According to ML-r2SCAN, the (100) facet of tetragonal Y10Sn4C3 (I4/mmm, No. 139) has a specific surface energy of 1.03 J m⁻².
At the ML-r2SCAN+rVV10 level, TiAl(101) in contact with ZnTiO3(0001) (ilmenite structure) (remark: this method failed a lab check) shows a work of interfacial separation per unit area of 1.76 J m⁻².
According to ML-r2SCAN, melt-quenched amorphous 94.7TeO2–5.3Y2O3 (mol%) (remark: a learned potential made the glass) has an energy of formation of -1.62 eV/atom.
At the ML-r2SCAN level, tetragonal HfSZn2 (P4/nmm, No. 129) (remark: without LO-TO splitting) shows a top zone-centre optical mode of 299 cm⁻¹.